Estimated by a model fitted to DFT

Compound  Theory  Remark  Work of separation [J/m²]
Pnma Co2Si(100) on Pnma TaVO5(100)  ML-r²SCAN+rVV10  this method failed a lab check: work of separation  1.35
P6/mmm CoSn(10-10) on P4/mmm MnPd(001)  ML-r²SCAN+rVV10  -  3.55
Sb₂Te(0001) (P3̄m1)/TiC(100) (Fm3̄m) interface  ML-r²SCAN+rVV10  -  0.66
CuBr(111)A (F4̄3m)/LaOF(101) (P4/nmm) interface  ML-r²SCAN+rVV10  -  0.7
Ta₂B(001) (I4/mcm)/Ta(110) (Im3̄m) interface  ML-r²SCAN+rVV10  -  5.42
Bi₂Ru₂O₇(111) (Fd3̄m)/Pt(111) (Fm3̄m) interface  ML-r²SCAN+rVV10  -  2.09
Bi₃Se₄(0001) (R3̄m)/YPd₃(111) (Pm3̄m) interface  ML-r²SCAN+rVV10  -  1.78
TiTc(110) (Pm3̄m)/CuAlTe₂(110) (I4̄2d) interface  ML-r²SCAN+rVV10  this method failed a lab check: work of separation  2.15
Im-3m W(110) on C2/m CuAl(11-2)  ML-r²SCAN+rVV10  -  4.25
BaZnF₄(010) (Cmc2₁)/ZnSnAs₂(110) (I4̄2d) interface  ML-r²SCAN+rVV10  -  0.57
NiSi₂(110) (Fm3̄m)/SbI₃(101̄1) (R3̄) interface  ML-r²SCAN+rVV10  this method failed a lab check: work of separation  0.41
Pm-3m CsBr(110) on I4/mmm Ba2ZnN2(001)  ML-r²SCAN+rVV10  -  0.42